Learned estimates of DFT results for possibly hypothetical materials (not calculations).

With ML-hybrid DFT (HSE06), we obtain for the (100) surface of ordered Cd0.75Zn0.25Se (P-43m) (from the bulk band edges) an E_vac − E_VBM of 5.91 eV.

With ML-r²SCAN with HSE06 band edges, we obtain for Eu on Al's site in AlN (P42/mnm) (remark: further charges may be stable) an E(0/+1) - E_VBM of 0.89 eV.